Q: What does ML-r2SCAN+rVV10 give for the Ag(110)/RbHoS2(10-14) interface?
A: The interface dipole potential step ΔV is 1.51 eV.

Q: What does ML-r2SCAN give for Co4ZrB (No. 191)?
A: The C33 is 345 GPa.